Approximate values: calculated results with some random noise added.

For an Al<sub>Sn</sub>-Al<sub>Sn</sub> pair in rutile SnO<sub>2</sub>, the double acceptor level (-2/-1) below E<sub>c</sub> expected from approximate HSE06 hybrid DFT is 1.00 eV.
Here the conduction band offset E<sub>c</sub>(LaOCl) − E<sub>c</sub>(ZrS<sub>2</sub>) for LaOCl on ZrS2 is given by approximate r2SCAN+rVV10 with HSE06 band edges as 3.51 eV.
Q: What is the approximate r2SCAN+rVV10 ideal work of separation for the Fm-3m HoS(100)/P2<sub>1</sub>/c LaTaO<sub>4</sub>(100) interface (remark: this method failed a lab check: work of separation)? A: about 1.0 J/m2.
In the case of B<sub>i</sub> diffusion in CaF<sub>2</sub> (Fm-3m, fluorite-type, charge state +3) (remark: 1 of the search's elastic bands or relaxations gave no result, which could hide a lower path), the barrier to long-range migration in three dimensions from approximate HSE06 hybrid DFT is about 0.7 eV.
Entry for a (10-11) grain boundary in Ru with S in hole 1 and S for its tight atom: approximate LDA (Quantum ESPRESSO, on a learned potential's structure) segregation energy normalized by the number of defects = -1.09 eV.
Evaluating the barrier to long-range migration in three dimensions for diffusion of zinc-site copper via zinc vacancies in ZnS (F-43m, zinc-blende, charge state -2, unpaired electrons: 1) with approximate r2SCAN meta-GGA gives about 1.47 eV.
Entry for a N<sub>O</sub>-Si<sub>Ga</sub> pair in ZnGaInO<sub>4</sub> (P2/m, an ordered alloy) (remark: N_O(+5) may not be converged): approximate HSE06 hybrid DFT binding energy (Fermi energy at the valence band edge, positive = bound) = about -3.18 eV.
According to approximate r2SCAN+rVV10 with HSE06 band edges, the n-type SBH for Fm-3m Th(111) on P63/mmc WS2(0001) (remark: this method failed a lab check: a barrier's change between two metals on one substrate) equals about 0.50 eV.
Density functional theory with approximate r2SCAN+rVV10 with HSE06 band edges puts the n-type SBH for Fm-3m Ir(111) deposited on P-6m2 InSe(0001) (remark: this method failed a lab check: a barrier's change between two metals on one substrate) at about -0.1 eV.
The approximate PBE0 number for the transition level (-4/-3) above E<sub>v</sub> of a Si<sub>Al</sub>-V<sub>N</sub> pair in AlN (remark: Si_Al–v_N(-4) may not be converged) is 6.4 eV.
According to approximate HSE06+SOC, the ΔΦ<sub>Bn</sub> for interstitial B in the amorphous film of an a-Ti<sub>0.50</sub>Si<sub>0.50</sub>/Si contact (site 1, 2 Ti and 4 Si neighbors, wide sample 8) equals 0.2 eV.
Q: What is the approximate HSE06 hybrid DFT barrier to long-range migration in three dimensions for Co migration by the interstitial mechanism in AlAs (F-43m, zinc-blende, charge +1, unpaired electrons: 2)? A: about 0.93 eV.
If approximate HSE06 hybrid DFT is used for a C<sub>Al</sub>-Mg<sub>Al</sub> pair in corundum (Al<sub>2</sub>O<sub>3</sub>), the resulting metastable triple acceptor level (-3/-2) above E<sub>v</sub> is 6.11 eV.
In this work, the donor level (0/+1) above E<sub>v</sub> for an Al<sub>Hf</sub>-H<sub>i</sub> pair in m-HfO<sub>2</sub> at the approximate r2SCAN meta-GGA level is -0.17 eV.
Density functional theory with approximate r2SCAN with HSE06 band edges puts the n-type SBH for the AlGaN<sub>2</sub>(10-10)–Ti<sub>2</sub>AlN interface (remark: this method failed its lab check) at 1.4 eV.
In this work, the transition level (-4/-2) above E<sub>v</sub> for B on Si's site next to P on Si's site in Si2N2O (Cmc21) (remark: some electrons of B_Si–P_Si(-4) may be the host's own; B_Si–P_Si(-4) may not be converged; the host may rearrange around B_Si–P_Si(-4)) at the approximate HSE06 hybrid DFT level is about 6.19 eV.
In the case of the AlAs/GaAs(001) heterojunction with an interfacial Te_As defect (1.56×10¹⁴ per cm²), the bulk-to-interface segregation energy ΔE<sub>seg</sub> (AlAs bulk reference) from approximate HSE06 hybrid DFT is -0.01 eV.
In the case of an interfacial Sc impurity occupying the Al, Ga or In site in the In<sub>0.5</sub>Al<sub>0.5</sub>P-on-In<sub>0.5</sub>Ga<sub>0.5</sub>P(001) heterostructure (1.55×10¹⁴ per cm²), the energy of the In-site substitutional defect in the first atomic layer on the In<sub>0.5</sub>Al<sub>0.5</sub>P side, relative to the primary interface site from approximate r2SCAN meta-GGA is about 0.16 eV.
